At the ML-r²SCAN+rVV10 level, 1L-Bi2Te3 on a Pt3Sn(111) electrode shows an unrelaxed W_sep of 1.1 J m⁻².
According to ML-r²SCAN+rVV10, monolayer α-In2Se3 (tetrahedral In down) on W(110) has an unrelaxed W_sep of 5.1 J m⁻².